At the ML-r2SCAN+U level, Sc4Zn4In3AgF24 in P312 shows a hole eff. mass of 4.9 m₀.
At the ML-r2SCAN+rVV10 level, a-SiO2-P2O5-Al2O3 (molar ratio 78.8:12.7:8.5) (remark: a learned potential made the glass) shows an energy of formation ΔE_f of -2.84 eV per atom.
At the ML-r2SCAN+rVV10 level, monolayer arsenene on Ta(110) shows an unrelaxed separation energy per unit area of 3.23 J/m2.
According to ML-DFT-r2SCAN, Sr3ZnGa3 in C2/m has a shear elastic modulus of 21.2 GPa.
According to ML-r2SCAN+rVV10, a-SnO2-Al2O3-HfO2 (molar ratio 67.4:14.3:18.3) (remark: a learned potential made the glass) has an energy of formation ΔE_f of -2.38 eV per atom.
At the ML-DFT-r2SCAN level, ZnGaSbS in R3m (temperature: 300) shows a mean κ_lat at 300 K with no phonon–isotope scattering (r2SCAN phonon BTE) of 11.4 W/(m K).
At the ML-r2SCAN+rVV10 level, hexagonal CdSe (11-20) with an orthorhombic Bi2S3 (100) overlayer (remark: this method failed a lab check) shows a work of interfacial separation of 0.31 J/m2.
According to ML-DFT-r2SCAN, the (1-10) face of Si6OsO12 in P-1 has a VBM depth below vacuum of 5.42 eV.
At the ML-DFT-r2SCAN level, the (111) face of TaMnFe in I-43m shows a work function of 4.05 eV.
At the ML-r2SCAN+rVV10 level, Ac3GeTe2Br in I4_122 shows an E_f of -1.65 eV per atom.
According to ML-DFT-r2SCAN, Zr3TeO8 in P1 has an electron effective mass of 2.01 m₀.
At the ML-r2SCAN+rVV10 level, MgGaS2Cl in P-3m1 shows a predicted band-gap energy of 2.22 eV.
According to ML-DFT-r2SCAN, Al alloyed with Ga (T = 900 K) has a grain boundary segregation free energy of -0.24 eV.
At the ML-r2SCAN+rVV10 with HSE06 band edges level, rutile-type GeO2 (100) covered by Ta (110) shows a Schottky barrier Φ_n of 0.15 eV.
According to ML-r2SCAN+rVV10, a-ZnO-In2O3-SnO2 (26.5 mol% SnO2 and 20.5 mol% In2O3, balance ZnO) (remark: a learned potential made the glass) has an energy of formation ΔE_f of -1.69 eV per atom.
At the ML-DFT-r2SCAN level, amorphous Si91Al9 oxynitride with 30% N (remark: a learned potential made the glass) shows a per-atom formation energy of -2.27 eV per atom.
At the ML-DD-r2SCANH with spin-orbit coupling level, ZnGa4P4Te in I-4 shows a predicted band-gap energy of 2.06 eV.
At the ML-r2SCAN with HSE06 band edges level, a native O interstitial in K6Ti9Bi6Pb2O32 in Aea2 (remark: further charges may be stable) shows a transition level ε(+/0) measured from the VBM of 0.70 eV.
At the ML-DFT-r2SCAN level, Al3Sn2F17 in C2/m shows a shear elastic modulus of 42.5 GPa.
According to ML-r2SCAN+rVV10, Sc-ended ScB2 (0001) covered by Re (0001) (remark: this method failed a lab check) has a work of separation (WoS) of 4.12 J/m2.
At the ML-DFT-r2SCAN level, MgRhGa2 in P2_1/c shows a predicted band-gap energy of 0.00 eV.
According to ML-DFT-r2SCAN, (Ga,Sr)O_x-inserted amorphous SiO2/HfO2 (inserted cations: 50% Ga, 50% Sr) (remark: a learned potential made the glass; this method failed a lab check; the HfO2 is largely crystalline) has a threshold voltage shift of -0.619 V.
According to ML-DFT-r2SCAN, Cu and C on each other's sites in Nb4CuSbMo6C7 in P2/m (charge: 0) has an energy required to interchange two atoms on nearby lattice sites of 1.61 eV.
According to ML-r2SCAN+rVV10, P-62m TaN(11-20) on P4/nmm SrHBr(001) (remark: this method failed a lab check) has a work of interfacial separation of 0.25 J/m2.
According to ML-DFT-HSE06, BaAgSF in P4/nmm has a high-frequency dielectric constant ε_∞ of 4.52.
At the ML-DFT-r2SCAN level, Cu2Sb on an InAlP2 (001) substrate shows an interfacial energy of 0.57 J/m2.
According to ML-r2SCAN+rVV10, ordered Zn0.5Mg0.5Te in Pmc2_1 (temperature: 300 K) has a phonon thermal conductivity of the isotopically pure crystal of 9.7 W/(m K).
According to ML-r2SCAN with HSE06 band edges, ZrIr2 on a Ge (001) substrate (remark: this method failed a lab check) has a Schottky barrier Φ_n of 0.43 eV.
According to ML-RPBE, the (01-15) face of ZrFe4Ga3 in R-3m has a DFT-RPBE OH adsorption energy of -1.07 eV.
At the ML-DFT-r2SCAN level, V3Co3Ga2 in Pn-3m shows a predicted band-gap energy of 0.00 eV.
At the ML-r2SCAN+rVV10 level, NiSi2 (110) covered by Rh (111) (remark: this method failed a lab check) shows a work of separation (WoS) of 4.61 J/m2.
At the ML-DFT-r2SCAN level, CaScMo2Ga2 in P-3m1 shows an E_f of -0.24 eV per atom.